Estimates for ideal, clean interfaces

ML-estimated r2SCAN+rVV10 gives NaI(100) covered by WB(112) (remark: this method failed a lab check: work of separation) an interface separation energy of 0.72 J/m2.